| Compound | Space group | Case | Theory | Remark | Result |
|---|---|---|---|---|---|
| Al0.875Ga0.125As0.0625Sb0.9375/In0.5625Ga0.4375As on InP0.8125Sb0.1875(001) | - | - | ML-HSE06 + SOC | this method failed a lab check | hole barrier from the first layer into the second 0.24 eV |
| largely disordered Ag₃Mo/a-Al₂O₃ interface | - | - | ML-r²SCAN | a learned potential made the glass | unrelaxed work of separation 1.02 J/m² |
| HgHf₂Zr₃Ta₂S₁₆ | P1, no. 1 | - | ML-HSE06 | - | estimated band gap 1.37 eV |
| amorphous Fe₈₂B₁₄Nb₄ | - | - | ML-r²SCAN | a learned potential made the glass; the modulus is about 15% above a fully relaxed glass's | Young's modulus 159 GPa |
| Pbam PbZrO₃(011) on top of Pa3̄ MgTe₂(110) | - | - | ML-r2SCAN+rVV10 | this method failed a lab check | work of separation 0.88 J/m² |
| (101̄0) ScPaMoO₆ surface | P3̄1c, no. 163 | - | ML-r²SCAN | - | surface energy 1.25 J/m² |
| (101) Y₂HfN₃ surface | C2/m, no. 12 | - | an ML model of the study of adsorption in HSE06+D4 (starting from r2SCAN's structures) | - | adsorption energy of H by HSE06+D4 -0.32 eV |
| a-SiO₂/(V,Zr)O_x/a-HfO₂ (V:Zr = 50:50 in the interlayer) | - | - | ML-r²SCAN | a learned potential made the glass; this method failed a lab check; the HfO2 is largely crystalline | threshold shift -0.164 V |
| amorphous S₇₇Ga₁₁As₆Ge₆ | - | - | ML-r2SCAN+D3 | a learned potential made the glass | formation energy -0.18 eV/atom |
| BaCa2O3 | Immm | (011) surface, from the bulk band edges | ML-HSE06 | - | ionization potential 3.46 eV |
| KSb₀.₂₅Ta₀.₇₅O₃–K₀.₅Ag₀.₅Ta₀.₇₅Sb₀.₂₅O₃ heterointerface, coherently strained to (001)-oriented LaGaO₃ | - | - | an ML model of a dielectric-dependent hybrid + SOC | this method failed a lab check | electron barrier from the first layer into the second 0.01 eV |
| In₂₄IrSi₂₃O₇₂ | C2, no. 5 | - | ML-r²SCAN | - | mean electron mass 1.02 electron masses |
| RbHfAsS | P2₁/m, no. 11 | - | ML-r2SCAN+D4 | - | mean lattice thermal conductivity with one isotope of each element at 300 K by the Boltzmann equation in r2SCAN 3.3 W/(m K) |
| SrRh2B2 | Fddd | (101) surface | ML-r²SCAN | - | surface energy 1.48 J/m² |
| (112) VRuO₄ surface | Cmcm, no. 63 | from the bulk band edges | ML-r2SCAN+U | - | ionization potential 6.09 eV |
| Ba₅Re₃O₁₅Cl | C2/c, no. 15 | - | ML-r²SCAN | - | shear modulus 21.7 GPa |